Estimated by a model fitted to DFT

According to ML-predicted r2SCAN+rVV10, PtSi(100) (Pnma) with a ScGe(010) (Cmcm) overlayer has a work of separation of 2.7 J/m^2.
At the ML-predicted r2SCAN+rVV10 level, P63/mmc Os(10-11) on P6/mmm NbAu2(10-11) shows a work of separation of 4.9 J/m^2.
At the ML-predicted r2SCAN+rVV10 level, Ag(111) on C(001) (diamond structure) (remark: this method failed its lab check) shows a work of separation of 1.9 J/m^2.
According to ML-predicted r2SCAN+rVV10, the interface between Cd(0001) and NiGe(011) (MnP type) (remark: this method has passed no lab check, and failed one on pairs that react) has a work of separation of 1.4 J/m^2.
At the ML-predicted r2SCAN+rVV10 level, CdS(110) (F-43m) with a BaNbO3(100) (Pm-3m) overlayer (remark: this method failed a lab check: work of separation) shows a work of separation of 1 J/m^2.
At the ML-predicted r2SCAN+rVV10 level, BaF2(111) (Fm-3m) with a ZrO2(001) (P4_2/nmc) overlayer shows a work of separation of 1.3 J/m^2.
According to ML-predicted r2SCAN+rVV10, CaPdF6(11-20) (R-3) with a NdB6(111) (Pm-3m) overlayer (remark: this method failed a lab check: work of separation) has a work of separation of 2.7 J/m^2.
According to ML-predicted r2SCAN+rVV10, TaN(10-10) (P-62m) with an Ir3Si(001) (I4/mcm) overlayer has a work of separation of 4.6 J/m^2.
At the ML-predicted r2SCAN+rVV10 level, Bi2In4S9(100) (P2_1/m) with a HoAs(100) (Fm-3m) overlayer (remark: this method failed a lab check: work of separation) shows a work of separation of 0.6 J/m^2.
According to ML-predicted r2SCAN+rVV10, Ca4Al6O13(100) (I-43m) with a LuNiSb(100) (F-43m) overlayer has a work of separation of 1.5 J/m^2.
According to ML-predicted r2SCAN+rVV10, HfTe3(001) (P2_1/m) with a Cr2AlC(0001) (P6_3/mmc) overlayer has a work of separation of 2 J/m^2.
At the ML-predicted r2SCAN+rVV10 level, GaSe(0001) (P-6m2) with a Sn(100) (I4_1/amd) overlayer (remark: this method failed a lab check: work of separation) shows a work of separation of 0.3 J/m^2.
According to ML-predicted r2SCAN+rVV10, BaSe(100) (Fm-3m) with a Nb2AlC(10-10) (P6_3/mmc) overlayer (remark: this method failed a lab check: work of separation) has a work of separation of 1 J/m^2.
According to ML-predicted r2SCAN+rVV10, Cu2MgSiSe4(010) (Pmn2_1) with a CaCd2P2(10-11) (P-3m1) overlayer has a work of separation of 0.5 J/m^2.
At the ML-predicted r2SCAN+rVV10 level, ScF3(110) (Pm-3m) with a GaAs(110) (F-43m) overlayer shows a work of separation of 0.8 J/m^2.
At the ML-predicted r2SCAN+rVV10 level, HoTl(100) (Pm-3m) with a NdHg(100) (Pm-3m) overlayer shows a work of separation of 3.1 J/m^2.